Surrogate-model predictions

ScAl3 (111) (Pm-3m)/NbPd3 (112) (I4/mmm) interface | estimated r2SCAN+rVV10 | work of separation (WoS) 3.96 J/m²
YAg (110) (Pm-3m)/ZrB12 (100) (Fm-3m) interface | estimated r2SCAN+rVV10 | work of separation (WoS) 3.43 J/m²
P-6m2 MoP(10-11) on P6/mmm TiB2(10-12) | estimated r2SCAN+rVV10 | work of separation (WoS) 4.04 J/m²
YCu5 (10-10) (P6/mmm)/Co (10-10) (P63/mmc) interface | estimated r2SCAN+rVV10 | work of separation (WoS) 3.63 J/m²
Ta (110) deposited on Co-terminated CoSi (111) | estimated r2SCAN+rVV10 (remark: this method has passed no lab check, and failed one on pairs that react) | interfacial cleavage energy 4.51 J/m²
P63/mmc Pt2Si3(10-10) on Fd-3m ZrW2(100) | estimated r2SCAN+rVV10 | work of separation (WoS) 4.79 J/m²
Fe (110) (Im-3m)/Bi2Ir2O7 (111) (Fd-3m) interface | estimated r2SCAN+rVV10 | work of separation (WoS) 3.09 J/m²
Bi2O2Se (112) (I4/mmm)/CaBr2 (010) (Pnnm) interface | estimated r2SCAN+rVV10 | work of separation (WoS) 0.58 J/m²
I-42d CuGaS2(101) on C2/c GdNbO4(110) | estimated r2SCAN+rVV10 | work of separation (WoS) 0.91 J/m²
P-3m1 Ag2BaS2(10-11) on F-43m BP(110) | estimated r2SCAN+rVV10 | work of separation (WoS) 0.58 J/m²
Pnnm PtGe2(010) on Pmc21 ScAlN2(100) [wurtzite (11-20)] | estimated r2SCAN+rVV10 (remark: this method failed a lab check: work of separation) | work of separation (WoS) 1.57 J/m²
K (100) (Im-3m)/BaSnF6 (01-12) (R-3) interface | estimated r2SCAN+rVV10 (remark: this method failed a lab check: work of separation) | work of separation (WoS) 0.84 J/m²
ErAs (100) (Fm-3m)/ZnSnSb2 (100) (I-42d) interface | estimated r2SCAN+rVV10 (remark: this method failed a lab check: work of separation) | work of separation (WoS) 0.52 J/m²
HfO2 (110) (Fm-3m)/ZrO2 (110) (Pca21) interface | estimated r2SCAN+rVV10 | work of separation (WoS) 3.77 J/m²
MnPt (001) (P4/mmm)/C (100) (Fd-3m) interface | estimated r2SCAN+rVV10 (remark: this method failed a lab check: work of separation) | work of separation (WoS) 5.15 J/m²
MgAu (111) (Pm-3m)/NaYS2 (0001) (R-3m) interface | estimated r2SCAN+rVV10 (remark: this method failed a lab check: work of separation) | work of separation (WoS) 0.6 J/m²